Crystal  Space group  Functional  Formation energy per atom [eV/atom]
PrIrAl6  P4/mmm  ML-r²SCAN  -0.60
Lu15La16IrO48 (lutetium lanthanum iridium oxide)  P1, no. 1  ML-r²SCAN  -3.67
MgSc2O4  Fd-3m  ML-r2SCAN+U  -3.62
intermetallic TiFeSc2  C2221, no. 20  ML-r²SCAN  0.01
AsCoNb9S2Se11  Pm, no. 6  ML-r2SCAN+rVV10  -1.00
intermetallic AlWCu2  Pmma, no. 51  ML-r²SCAN  -0.02
SrCaMgP2 (strontium calcium magnesium phosphide)  Cmc21, no. 36  ML-r²SCAN  -1.26
BiLaO4Se  C2, no. 5  ML-r2SCAN+U  -2.08
CoAuSe (cobalt gold selenide)  P213, no. 198  ML-r²SCAN  0.04
RbBaCoF6 (rubidium barium cobalt fluoride)  P21/c, no. 14  ML-r2SCAN+U  -3.13
CaNaRhRu2Sc3Si  Cm, no. 8  ML-LDA  -0.51
Ca3Pd4  P2/m  ML-r²SCAN  -0.65